ML estimates for possibly hypothetical materials (not calculations)

When amorphous La67Hf33 oxide is calculated with ML-r²SCAN (remark: a learned potential made the glass), the static dielectric constant is 23.9. When amorphous aluminum boron oxynitride (B/(Al+B) = 0.17, N/(N+O) = 0.62) is calculated with ML-r²SCAN (remark: a learned potential made the glass), the static dielectric constant is 9.1. When a-Mg$_{0.83}$H$_{0.17}$ (mass density 2.475 g cm⁻³) is calculated with ML-r²SCAN (remark: a learned potential made the glass), the static dielectric constant is 14.9. When amorphous gallium yttrium oxynitride (Y/(Ga+Y) = 0.44, N/(N+O) = 0.59) is calculated with ML-r²SCAN (remark: a learned potential made the glass), the static dielectric constant is 17.6. When a-In$_{0.1}$Si$_{0.07}$Se$_{0.83}$ is calculated with ML-r²SCAN (remark: a learned potential made the glass), the static dielectric constant is 10.5. When a-Hf$_{0.23}$As$_{0.16}$Te$_{0.61}$ is calculated with ML-r²SCAN (remark: a learned potential made the glass), the static dielectric constant is 22.2. We ran ML-r²SCAN on a-Zr$_{0.63}$Si$_{0.32}$Al$_{0.05}$O$_{1.975}$ (remark: a learned potential made the glass) and found that its static dielectric constant is 14.5. When a-Zn$_{0.8}$In$_{0.15}$Al$_{0.05}$O$_{1.1}$ is calculated with ML-r²SCAN (remark: a learned potential made the glass), the static dielectric constant is 12.7. When a-Si$_{0.61}$Zr$_{0.15}$Al$_{0.14}$Ti$_{0.1}$O$_{1.93}$ is calculated with ML-r²SCAN (remark: a learned potential made the glass), the static dielectric constant is 6.47. When a-Ge$_{0.21}$As$_{0.49}$Te$_{0.3}$ is calculated with ML-r²SCAN (remark: a learned potential made the glass), the static dielectric constant is 20.0. We ran ML-r²SCAN on a-La$_{0.14}$Ge$_{0.3}$Te$_{0.43}$S$_{0.13}$ (remark: a learned potential made the glass) and found that its static dielectric constant is 25.0. We ran ML-r²SCAN on amorphous bismuth oxide (remark: a learned potential made the glass) and found that its static dielectric constant is 25.4. When amorphous hafnium lanthanum oxynitride (La/(Hf+La) = 0.07, N/(N+O) = 0.38) is calculated with ML-r²SCAN (remark: a learned potential made the glass), the static dielectric constant is 24.0. When a-Ge$_{0.27}$Se$_{0.62}$S$_{0.11}$ is calculated with ML-r²SCAN (remark: a learned potential made the glass), the static dielectric constant is 7.30. We ran ML-r²SCAN on a-La$_{0.29}$Si$_{0.29}$Ti$_{0.25}$Nb$_{0.17}$O$_{1.94}$ (remark: a learned potential made the glass) and found that its static dielectric constant is 17.3. We ran ML-r²SCAN on amorphous boron silicon tantalum oxynitride (Si/(B+Si+Ta) = 0.35, Ta/(B+Si+Ta) = 0.29, N/(N+O) = 0.2) (remark: a learned potential made the glass) and found that its static dielectric constant is 7.7. When a-Ti$_{0.33}$Zr$_{0.27}$Si$_{0.2}$Nb$_{0.2}$O$_{2.1}$ is calculated with ML-r²SCAN (remark: a learned potential made the glass), the static dielectric constant is 18.3. We ran ML-r²SCAN on amorphous hafnium lutetium zirconium silicon oxynitride (Lu/(Hf+Lu+Zr+Si) = 0.17, Zr/(Hf+Lu+Zr+Si) = 0.17, Si/(Hf+Lu+Zr+Si) = 0.07, N/(N+O) = 0.2) (remark: a learned potential made the glass) and found that its static dielectric constant is 20.3. We ran ML-r²SCAN on amorphous Ge26Se41Te33 (remark: a learned potential made the glass) and found that its static dielectric constant is 13.4. We ran ML-r²SCAN on a-In$_{0.18}$Ge$_{0.28}$As$_{0.06}$Se$_{0.48}$ (remark: a learned potential made the glass) and found that its static dielectric constant is 21.8. When a-Al$_{0.43}$Ti$_{0.33}$Nb$_{0.24}$O$_{1.905}$ is calculated with ML-r²SCAN (remark: a learned potential made the glass), the static dielectric constant is 17.9. We ran ML-r²SCAN on a-Nb$_{0.63}$Al$_{0.37}$O$_{2.13}$ (remark: a learned potential made the glass) and found that its static dielectric constant is 15.8. We ran ML-r²SCAN on a-Al$_{0.07}$Ge$_{0.62}$H$_{0.31}$ (mass density 2.195 g cm⁻³) (remark: a learned potential made the glass) and found that its static dielectric constant is 16.9. We ran ML-r²SCAN on a-Fe$_{0.18}$Si$_{0.82}$ (mass density 2.516 g cm⁻³) (remark: a learned potential made the glass) and found that its static dielectric constant is 19.9. When a-Sn$_{0.55}$Al$_{0.38}$In$_{0.07}$O$_{1.775}$ is calculated with ML-r²SCAN (remark: a learned potential made the glass), the static dielectric constant is 12.8. When amorphous Hf61Ga26W13 oxide is calculated with ML-r²SCAN (remark: a learned potential made the glass), the static dielectric constant is 15.7. We ran ML-r²SCAN on amorphous Hf68Zr25Y7 oxynitride with 50% N (remark: a learned potential made the glass) and found that its static dielectric constant is 25.9. When amorphous titanium silicon oxynitride (Si/(Ti+Si) = 0.43, N/(N+O) = 0.4) is calculated with ML-r²SCAN (remark: a learned potential made the glass), the static dielectric constant is 17.3. When amorphous Y83Te17 oxynitride with 23% N is calculated with ML-r²SCAN (remark: a learned potential made the glass), the static dielectric constant is 20.1. We ran ML-r²SCAN on amorphous Sn87Al13 oxide (remark: a learned potential made the glass) and found that its static dielectric constant is 14.1. When amorphous silicon zirconium phosphorus oxynitride (Zr/(Si+Zr+P) = 0.26, P/(Si+Zr+P) = 0.06, N/(N+O) = 0.56) is calculated with ML-r²SCAN (remark: a learned potential made the glass), the static dielectric constant is 10.9. When amorphous Bi51W49 oxide is calculated with ML-r²SCAN (remark: a learned potential made the glass), the static dielectric constant is 18.6.